Estimates, from a fitted model

Columns: ML-estimated electron affinity [eV]; ML-estimated volume per atom [Å^3]; ML-estimated bulk modulus K [GPa]; ML-estimated fundamental band gap [electron-volts]
HgH5OCl3I2 is 3.85 21 11.2 3.08
K₃Yb₂I₉ is 3.72 43 13.0 2.51
GaTe1.94Pd0.01 [P4/nmm] is 4.31 31 26.2 0.86
LiCaGaSb₂ is 3.21 26 40.8 0.44
Sr₇Mo₂O₁₃ is 2.53 14.7 108 2.86
Mg₂GaAgSe₄ is 4.15 25 53 2.45
ordered Mg₀.₅Hg₀.₅Te is 4.05 33 38.0 1.18
TiH5CN2O3 is 3.33 9.6 25.9 3.71